Machine-learning estimates, not calculations

Calculations on Sc<sub>Zn</sub>-Cu<sub>i</sub> in wurtzite zinc oxide (P6<sub>3</sub>mc) with ML-predicted HSE06 hybrid DFT (remark: shallow levels aren't counted) yield a transition level above valence band (+3/+2) of 0.35 eV. Calculations on C<sub>N</sub>-Mn<sub>Al</sub> in wurtzite aluminum nitride with estimated HSE06 hybrid DFT (remark: shallow levels aren't counted) yield a transition level above valence band (0/-1) of 2.3 eV. Calculations on Cl<sub>C</sub>-V<sub>C</sub> in 3C-silicon carbide (F-43m) with ML-predicted HSE06 hybrid DFT (remark: shallow levels aren't counted) yield a transition level above valence band (+1/0) of 2.21 eV. With ML-predicted r2SCAN meta-GGA, we obtain for migration of the Si interstitial in yttrium oxyfluoride (R-3m) (rhombohedral, q=+4) a migration barrier of 2.28 eV. Calculations on Ag on Si's site next to interstitial Be in diamond cubic Si (Fd-3m) with ML-estimated HSE06 hybrid DFT (remark: shallow levels aren't counted) yield a transition level above valence band (0/-1) of 0.88 eV. With ML-HSE06 hybrid DFT, we obtain for Cr<sub>i</sub>-Li<sub>i</sub> in hafnia (Pca2<sub>1</sub>) (remark: shallow levels aren't counted) a transition level above valence band (+3/+2) of 2.92 eV. Calculations on La<sub>Zn</sub>-Ni<sub>i</sub> in cubic zinc telluride with ML-estimated HSE06 hybrid DFT (remark: shallow levels aren't counted) yield a transition level above valence band (+2/+1) of 0.2 eV. With ML-HSE06 hybrid DFT, we obtain for Lu<sub>Ga</sub>-Nb<sub>Ga</sub> in zinc-blende gallium phosphide (remark: shallow levels aren't counted) a transition level above valence band (+2/+1) of 0.6 eV. With ML-predicted HSE06 hybrid DFT, we obtain for Al<sub>Ga</sub>-H<sub>i</sub> in zinc-blende gallium arsenide a binding energy (positive if they attract) (Fermi level at mid-gap) of 0.08 eV. With ML-estimated HSE06 hybrid DFT, we obtain for Hf on Ga's site next to O on N's site in wurtzite GaN (P63mc) (remark: shallow levels aren't counted) a transition level above valence band (+2/0) of 3.06 eV. Calculations on migration of the Ru interstitial in boron nitride (P6<sub>3</sub>/mmc) (hexagonal, q=+1) with estimated HSE06 hybrid DFT yield a migration barrier of 0.46 eV. Calculations on Cd<sub>Ga</sub>-Na<sub>Ga</sub> in CuAu-type In<sub>0.5</sub>Ga<sub>0.5</sub>As (alloy with ordered site occupancy) with ML-estimated HSE06 hybrid DFT yield a binding energy (positive if they attract) (Cd_Ga(-1) + Na_Ga(0) + h⁺ → Cd_Ga–Na_Ga(0)) of 0.25 eV. Calculations on Si<sub>Mo</sub>-Cr<sub>i</sub> in molybdenite (molybdenum disulphide) (P6<sub>3</sub>/mmc) with ML-HSE06 hybrid DFT yield a binding energy (positive if they attract) (Si_Mo(-1) + Cr_i(+2) → Si_Mo–Cr_i(+1)) of 1.56 eV. Calculations on F<sub>O</sub>-Na<sub>Si</sub> in alpha-quartz silica (P3<sub>2</sub>21) with estimated HSE06 hybrid DFT yield a binding energy (positive if they attract) (between neutral defects) of 7.05 eV. Calculations on Cu<sub>Al</sub>-Cu<sub>i</sub> in sapphire (aluminum oxide) with ML-predicted HSE06 hybrid DFT (remark: shallow levels aren't counted) yield a transition level above valence band (+2/+1) of 1.08 eV. Calculations on C<sub>Sb</sub>-N<sub>i</sub> in cubic gallium antimonide with ML-estimated HSE06 hybrid DFT yield a binding energy (positive if they attract) (C_Sb(-1) + N_i(-1) → C_Sb–N_i(-2)) of 0.37 eV. Calculations on migration of the Pt interstitial in indium phosphide (F-43m) (zinc-blende, q=0) with surrogate HSE06 hybrid DFT yield a migration barrier of 0.74 eV. With ML-HSE06 hybrid DFT, we obtain for B<sub>Si</sub>-V<sub>Si</sub> in beta-silicon nitride (remark: shallow levels aren't counted) a transition level below conduction band (+1/0) of 5.38 eV. Calculations on migration of the Cu interstitial in ordered Si<sub>0.5</sub>Ge<sub>0.5</sub> (F-43m) (ordered zinc-blende, q=-1) with ML-HSE06 hybrid DFT yield a migration barrier of 0.68 eV. Calculations on Ti on C's site next to a vacancy of C in C (Fd-3m) with estimated HSE06 hybrid DFT yield a binding energy (positive if they attract) (Ti_C(0) + v_C(+1) → Ti_C–v_C(+1)) of 6.93 eV. With ML-estimated HSE06 hybrid DFT, we obtain for Sc on Zr's site next to interstitial Cr in monoclinic ZrO2 (P21/c) a binding energy (positive if they attract) (Fermi level at the conduction band's bottom) of 0.02 eV. With ML-predicted HSE06 hybrid DFT, we obtain for Si<sub>Al</sub>-Cu<sub>i</sub> in zinc-blende aluminum arsenide (F-43m) (remark: shallow levels aren't counted) a transition level above valence band (+2/0) of 1.4 eV. Calculations on migration of the Ba interstitial in LAO (R-3c) (rhombohedral, q=+2) with ML-estimated r2SCAN meta-GGA yield a migration barrier of 1.68 eV. Calculations on migration of the Te<sub>N</sub>–V<sub>N</sub> pair in disilicon dinitride oxide (Cmc2<sub>1</sub>) (orthorhombic, q=0) with ML-predicted r2SCAN meta-GGA yield a migration barrier of 4.62 eV. With ML-predicted r2SCAN meta-GGA, we obtain for migration of the Re<sub>Ga</sub>–V<sub>Ga</sub> pair in gallium(III) oxide (C2/m) (β-phase, q=+1) a migration barrier of 3 eV. Calculations on C on As's site next to interstitial Cr in cubic BAs (F-43m) with surrogate HSE06 hybrid DFT yield a binding energy (positive if they attract) (C_As(-1) + Cr_i(+1) → C_As–Cr_i(0)) of 1.03 eV. With ML-HSE06 hybrid DFT, we obtain for Al<sub>Ge</sub>-Mg<sub>Ge</sub> in quartz-type germania a binding energy (positive if they attract) (Al_Ge(0) + Mg_Ge(0) → Al_Ge–Mg_Ge(0)) of 1.34 eV. Calculations on As<sub>O</sub>-La<sub>In</sub> in IGZO (P2/m) (alloy with ordered site occupancy) with surrogate HSE06 hybrid DFT (remark: shallow levels aren't counted) yield a transition level above valence band (+3/+2) of 1.26 eV. Calculations on Hf<sub>Y</sub>-Zn<sub>Y</sub> in cubic yttria with estimated HSE06 hybrid DFT (remark: shallow levels aren't counted) yield a transition level above valence band (+1/0) of 0.84 eV. With ML-predicted r2SCAN meta-GGA, we obtain for migration of the Sn<sub>Ca</sub>–V<sub>Ca</sub> pair in calcium fluoride (Fm-3m) (fluorite-type, q=0) a migration barrier of 2.11 eV. Calculations on migration of the P<sub>Ni</sub>–V<sub>Ni</sub> pair in nickel monosilicide (Pnma) (orthorhombic) with ML-r2SCAN meta-GGA yield a migration barrier of 2.08 eV. Calculations on In migration by the vacancy mechanism in Ir (Fm-3m) (fcc, on Ir's site, paired with a vacancy of Ir) with ML-predicted r2SCAN meta-GGA yield a migration barrier of 2.65 eV.